crystal & space group & system & method & migration energy barrier [eV] \\
\hline
MnSnMoO6 & P42nm & Mo migration by the interstitial mechanism, charge: 2, path: the easiest & ML-r²SCAN on a learned potential's paths & 1.17 \\
BaCaDyTe4Tl & P-3, no. 147 & migration of the Ca interstitial, ion charge: 1, path: the easiest & ML-r²SCAN+rVV10 on a learned potential's paths & 0.90 \\
HfN2Zn & P-3m1, no. 164 & Zn vacancy diffusion, ion charge: 2, path: the easiest & ML-HSE06 on a learned potential's paths & 0.94 \\
CuLi2N2Sc & R-3m, no. 166 & Sc vacancy diffusion, ion charge: 2, path: the easiest & ML-r²SCAN on a learned potential's paths & 2.51 \\
Be5C3Ge2N10 & I4/mmm, no. 139 & Be vacancy diffusion, ion charge: 2, path: the easiest & ML-HSE06 on a learned potential's paths & 1.69 \\
MnCoSi & Pnma & Co migration by the interstitial mechanism, path: the easiest & ML-r²SCAN on a learned potential's paths & 1.02 \\
AsCo2FO4 & C2/c, no. 15 & F vacancy diffusion, ion charge: -1, path: the easiest & ML-HSE06 on a learned potential's paths & 0.94 \\
Al6B3FLa3LiO30Si6 & R3m, no. 160 & F vacancy diffusion, ion charge: -1, path: the easiest & ML-HSE06 on a learned potential's paths & 3.67 \\
AlP3Sr3 & P63/m, no. 176 & Sr vacancy diffusion, ion charge: 2, path: the easiest & ML-r²SCAN on a learned potential's paths & 1.00 \\
GaPSZn & Pmn21, no. 31 & migration of the S interstitial, path: the easiest & ML-r²SCAN+rVV10 on a learned potential's paths & 0.57 \\
Cd2SeTe & P-4m2, no. 115 & Cd vacancy diffusion, ion charge: 2, path: the easiest & ML-HSE06 on a learned potential's paths & 0.83 \\
AgCu2GeSe4 & Pmn21, no. 31 & migration of the Cu interstitial, ion charge: 1, path: the easiest & ML-r²SCAN on a learned potential's paths & 0.19 \\
AlF4NO & Pc, no. 7 & F vacancy diffusion, ion charge: -1, path: the easiest & ML-HSE06 on a learned potential's paths & 0.60 \\
HfMn2Se4 & Cmmm, no. 65 & migration of the Mn interstitial, ion charge: 3, path: the easiest & ML-r²SCAN on a learned potential's paths & 1.13 \\
CoF2O6S2 & P-3, no. 147 & S vacancy diffusion, ion charge: 1, path: the easiest & ML-r²SCAN+U on a learned potential's paths & 1.93 \\
In3ScY5 & P-62m, no. 189 & Y vacancy diffusion, path: the easiest & ML-r²SCAN on a learned potential's paths & 0.78 \\